# Estimates from a network trained on simulations for known or invented materials

Hf3 Rh3 Sc7 Zn13 (#1) was studied in ML-DFT-r2SCAN, where its energy of cohesion equals 3.66 eV atom⁻¹.
As1 Mg2 Sb1 Zn1 (#1) was studied in ML-r²SCAN+rVV10, where its energy of cohesion equals 2.68 eV atom⁻¹.